A fitted model's guesses for materials that may not exist (not calculations)

Compound & Space group & Functional & Remark & Result \\
\hline
As9Bi2Ge2Se3Y18 & P-6m2 & ML-r2SCAN+rVV10 & - & free-carrier plasma frequency 2.31 eV \\
In0.1875Al0.125Ga0.6875Sb/Al0.9375Ga0.0625Sb on GaSb(001) & - & ML-HSE06 + SOC & this method failed a lab check & VBM of In0.1875Al0.125Ga0.6875Sb relative to Al0.9375Ga0.0625Sb 0.42 eV \\